Rough figures, taken from calculations and perturbed at random

silicon, Bi in place of one Si atom paired with C replacing a Si atom; approximate HSE06; binding energy of the complex formed via Bi_Si(0) + C_Si(0) → Bi_Si–C_Si(0): 0.49 eV